Rough figures, taken from calculations and perturbed at random.

According to approximate DFT-HSE06, the migration barrier (along [0 0 1]) for interstitial Sb diffusion in tin(IV) oxide (P42/mnm, No. 136, rutile, net charge +5) (remark: In r2SCAN a form with the displaced host atom further from the guest, or the host further rearranged, lies up to 0.4 eV below the lowest compact form) equals about 1.6 eV.
System: diffusion of O-site N via O vacancies in hafnium(IV) silicate (I41/amd, No. 141, zircon-type, singly negative) (remark: At the highest saddle the closed shell isn't the lowest electronic state); functional: approximate DFT-HSE06; migration barrier (along [0 1 0]): 4.5 eV.
For reference, the approximate DFT-HSE06 migration barrier (at least along [1 1 0]) for Cl migration by the vacancy mechanism in LaAlO3 (R-3c, rhombohedral, on O's site, paired with a vacancy of O, charge +1) (remark: The final single points moved r2SCAN's barrier by +0.20 eV, so it depends on the k-points, or on which electronic state a run finds) is 3.78 eV.
For interstitial P diffusion in aluminium nitride (P63mc, No. 186, wurtzite, singly negative), approximate DFT-r2SCAN gives the migration barrier (in all three dimensions) as 1.4 eV.
Approximate DFT-r2SCAN puts the migration barrier (along [0 1 0]) for diffusion of Ni-site Ga via Ni vacancies in nickel monosilicide (Pnma, No. 62, orthorhombic) at 2.2 eV.
The approximate DFT-HSE06 data give the migration barrier (along [0 1 0]) for Mg migration by the interstitial mechanism in YF3 (Pnma, orthorhombic, charge +2) as 1.8 eV.
Approximate DFT-r2SCAN puts the migration barrier (in all three dimensions) for interstitial C diffusion in elemental silicon (Fd-3m, No. 227, diamond-cubic, net charge 0) at 1.03 eV.
For a system consisting of interstitial Fe diffusion in yttrium aluminium garnet (Ia-3d, No. 230, garnet, triply positive, unpaired electrons: 5), the approximate DFT-HSE06 migration barrier (in all three dimensions) is about 0.66 eV.
Note that the approximate DFT-r2SCAN migration barrier (within the (1 0 0) plane) for Br migration by the interstitial mechanism in HfO2 (P21/c, monoclinic, charge +1) is about 2.03 eV.
Property: migration barrier (in all three dimensions); system: interstitial La diffusion in boron monoarsenide (F-43m, No. 216, zinc-blende, triply positive) (remark: r2SCAN's barrier changed by -0.31 eV from the smaller supercell to the larger, so it may not be converged in the cell's size; The final single points moved r2SCAN's barrier by +0.19 eV, so it depends on the k-points, or on which electronic state a run finds); approximate DFT-r2SCAN value: 2.17 eV.
Note that the approximate DFT-r2SCAN migration barrier (in all three dimensions) for interstitial He diffusion in boron nitride (F-43m, No. 216, zinc-blende, net charge 0) is about 2.1 eV.
